# Output of a DFT surrogate for real and hypothetical materials

Rb3NaNb4(PO4)8 (#1)
functional: ML-DFT-HSE06
formation energy per atom: -2.5 eV atom⁻¹